Estimated by a model fitted to DFT

Calculations on Mn hopping between interstitial positions in CdTe in F-43m (zinc-blende, doubly positive) with surrogate r²SCAN yield a migration barrier of 0.58 eV.
With ML-HSE, we obtain for S hopping between interstitial positions in Sc2O3 in Ia-3 (bixbyite, doubly negative) a migration barrier of 1.81 eV.
Calculations on Sr hopping between interstitial positions in HfO2 in P21/c (monoclinic, doubly positive) with ML-HSE yield a migration barrier of 2.35 eV.